Learned estimates of DFT results for possibly hypothetical materials (not calculations)

Zn4B6O12S in I-43m, No. 217 | ML-r²SCAN | maximum longitudinal piezoelectric modulus e 0.06 C/m2
ZrSiTe in P4/nmm, No. 129 | ML-r2SCAN+rVV10 | ρλ along the worst axis 165 ×10⁻¹⁶ Ω m²